Machine-learning estimates, not calculations

formula, symmetry, system, functional, result
ZrO2, P42/nmc, "mobile interstitial C with charge +2, tetragonal", ML-estimated r2SCAN, energy barrier for diffusion (excluding formation) 1.25 eV
SiC, F-43m, "Re_Si–V_Si pair in the +1 charge state, 3C", ML-r2SCAN, migration enthalpy 5.45 eV
CdTe, -, "Mn interstitial in the 0 charge state, zinc-blende", ML-estimated r2SCAN, migration barrier 0.43 eV